La2NiIr4S3 [P-4m2] was studied in ML-r²SCAN, where its volume equals 17.7 Å³ per atom. Within ML-r²SCAN, Sc5MgS6 [P3m1] is found to have a width of hyperbolic range of 0.066 eV.